Machine-learning estimates, not calculations

- Pnma NiGe(011) on C2/m AlWO4(20-1): ML-r2SCAN+rVV10 (remark: this method failed a lab check: work of separation) work of separation (WoS) 0.7 J/m^2
- antiperovskite Ti3AlN(110)/cubic V3Sb(110): ML-r2SCAN+rVV10 work of separation (WoS) 5.5 J/m^2
- fcc Al(111)/trigonal Rb2PtC2(10-10): ML-r2SCAN+rVV10 (remark: this method failed a lab check: work of separation) work of separation (WoS) 0.4 J/m^2
- cubic ZnS(100)/cubic SrN2O6(100): ML-r2SCAN+rVV10 work of separation (WoS) 0.3 J/m^2
- orthorhombic Ta3N5(001)/rhombohedral B6As(01-12): ML-r2SCAN+rVV10 work of separation (WoS) 2.1 J/m^2
- hcp Lu(0001)/cubic Cu3Au(111): ML-r2SCAN+rVV10 work of separation (WoS) 3.5 J/m^2
- hexagonal Ti2GaC(0001)/hexagonal TaS2(0001): ML-r2SCAN+rVV10 work of separation (WoS) 3.7 J/m^2
- cubic FeSi(100)/tetragonal AgGaSe2(101): ML-r2SCAN+rVV10 work of separation (WoS) 1.4 J/m^2
- rutile RuO2(100)/monoclinic CuAl(11-2): ML-r2SCAN+rVV10 work of separation (WoS) 2.8 J/m^2
- bcc Ta(110)/orthorhombic Co2Si(001): ML-r2SCAN+rVV10 work of separation (WoS) 4.7 J/m^2
- Pmn21 WTe2(001) on P42/nmc HfO2(101): ML-r2SCAN+rVV10 (remark: this method failed a lab check: work of separation) work of separation (WoS) 0.5 J/m^2
- cubic PtAl(100)/orthorhombic GeAsSe(001): ML-r2SCAN+rVV10 (remark: this method failed a lab check: work of separation) work of separation (WoS) 0.9 J/m^2
- P-3m1 La2O3(01-11) on P-3m1 AgScSe2(0001): ML-r2SCAN+rVV10 work of separation (WoS) 1 J/m^2
- cubic TmMg(110)/rhombohedral Bi2Se3(0001): ML-r2SCAN+rVV10 (remark: this method failed a lab check: work of separation) work of separation (WoS) 2.3 J/m^2
- tetragonal Nb4O5(201)/tetragonal ScPO4(100): ML-r2SCAN+rVV10 (remark: this method failed a lab check: work of separation) work of separation (WoS) 1.5 J/m^2
- P63/mmc Co(0001) on I-42d CuGaS2(101): ML-r2SCAN+rVV10 (remark: this method failed a lab check: work of separation) work of separation (WoS) 1.9 J/m^2